Surrogate-model predictions for materials that may not exist

According to ML-r2SCAN+rVV10, the TaV<sub>2</sub>S<sub>3</sub> bilayer (remark: this method failed a lab check) has an interfacial work of separation of 0.425 J m-2. According to ML-r2SCAN+rVV10, the CoSb<sub>2</sub>F<sub>12</sub> bilayer (remark: this method failed a lab check) has an interfacial work of separation of 0.295 J m-2. According to ML-r2SCAN+rVV10, the NbTe<sub>3</sub> bilayer (remark: this method failed a lab check) has an interfacial work of separation of 0.409 J m-2. According to ML-r2SCAN+rVV10, bilayer Sr(OH)2 (remark: this method failed a lab check) has an interfacial work of separation of 0.477 J m-2. According to ML-r2SCAN+rVV10, the CrGe<sub>3</sub> bilayer (remark: this method failed a lab check) has an interfacial work of separation of 0.406 J m-2. At the ML-r2SCAN+rVV10 level, the Nb<sub>2</sub>PdS<sub>6</sub> bilayer (remark: this method failed a lab check) shows an interfacial work of separation of 0.350 J m-2. According to ML-r2SCAN+rVV10, the MgSbSe<sub>3</sub> bilayer (remark: this method failed a lab check) has an interfacial work of separation of 0.292 J m-2. At the ML-r2SCAN+rVV10 level, bilayer AgTeBr (remark: this method failed a lab check) shows an interfacial work of separation of 0.312 J m-2. At the ML-r2SCAN+rVV10 level, the Cd(OH)<sub>2</sub> bilayer (remark: this method failed a lab check) shows an interfacial work of separation of 0.549 J m-2. According to ML-r2SCAN+rVV10, the SbClSe<sub>5</sub> bilayer (remark: this method failed a lab check) has an interfacial work of separation of 0.280 J m-2. According to ML-r2SCAN+rVV10, bilayer ZrTeS (remark: this method failed a lab check) has an interfacial work of separation of 0.283 J m-2. At the ML-r2SCAN+rVV10 level, the InSnS<sub>3</sub> bilayer (remark: this method failed a lab check) shows an interfacial work of separation of 0.297 J m-2. At the ML-r2SCAN+rVV10 level, the Nb<sub>3</sub>SBr<sub>7</sub> bilayer (remark: this method failed a lab check) shows an interfacial work of separation of 0.248 J m-2. According to ML-r2SCAN+rVV10, the Pt<sub>2</sub>TlS<sub>3</sub> bilayer (remark: this method failed a lab check) has an interfacial work of separation of 0.486 J m-2. According to ML-r2SCAN+rVV10, the TaAs<sub>2</sub> bilayer (remark: this method failed a lab check) has an interfacial work of separation of 0.429 J m-2.